Calculated results with some random noise added

HfO2 (Pca21), complex of Al on the Hf site and F on the O site by approximate HSE06 → binding energy (positive if they attract) (between neutral defects) 5.03 eV